Estimated by a model fitted to DFT

estimated r²SCAN+rVV10 run on rock salt-structured NaF(110) with an Au(001) overlayer (remark: this method failed a lab check: a work of adhesion's change between two substrates) finished: work of separation = 0.5 J/m2
estimated r²SCAN+rVV10 run on P63mc ZnO(0001)A on R-3c Cr2O3(01-12) finished: work of separation = 1.2 J/m2
estimated r²SCAN+rVV10 run on hexagonal Mg(0001) on a tetragonal NbAs(101) substrate finished: work of separation = 1.8 J/m2
estimated r²SCAN+rVV10 run on C49 ZrSi₂(001) on a TaN(101̄1) (P6̄2m) substrate finished: work of separation = 2.8 J/m2
estimated r²SCAN+rVV10 run on B2 PrCd(111) on a cubic Fe(100) substrate finished: work of separation = 2.9 J/m2
estimated r²SCAN+rVV10 run on hexagonal Ru₇B₃(101̄0) on a hexagonal La(0001) substrate finished: work of separation = 4 J/m2
estimated r²SCAN+rVV10 run on D03 LaMg₃(111) on a hexagonal Mg(101̄0) substrate finished: work of separation = 1.7 J/m2
estimated r²SCAN+rVV10 run on cubic perovskite-structured KMgF₃(110) with a Zn(0001) overlayer (remark: this method failed a lab check: a work of adhesion's change between two substrates) finished: work of separation = 0.4 J/m2
estimated r²SCAN+rVV10 run on high-temperature BaSiO₃(001) on a trigonal MgO₂H₂(0001) substrate finished: work of separation = 0.7 J/m2
estimated r²SCAN+rVV10 run on P63/mmc Ti3Al(0001) on I-42d SiO2(101) (remark: this method failed a lab check: work of separation) finished: work of separation = 2.8 J/m2
estimated r²SCAN+rVV10 run on CsCl-type HoRh(110) on a cubic Rb₂Te(110) substrate (remark: this method failed a lab check: work of separation) finished: work of separation = 0.8 J/m2
estimated r²SCAN+rVV10 run on orthorhombic Pb₃O₄(110) on a cubic BeS(111)B substrate finished: work of separation = 1.3 J/m2
estimated r²SCAN+rVV10 run on hexagonal Pm(0001) on a tetragonal Cs₂HgO₂(001) substrate (remark: this method failed a lab check: work of separation) finished: work of separation = 1.2 J/m2
estimated r²SCAN+rVV10 run on cubic PdCu₃(100) on a cubic ScNiSb(100) substrate (remark: this method failed a lab check: work of separation) finished: work of separation = 2.8 J/m2
estimated r²SCAN+rVV10 run on α-Al(100) on a rhombohedral HgIn(112̄0) substrate finished: work of separation = 1.4 J/m2
estimated r²SCAN+rVV10 run on Fm-3m SrO(100) on P4/nmm PrOCl(001) finished: work of separation = 0.3 J/m2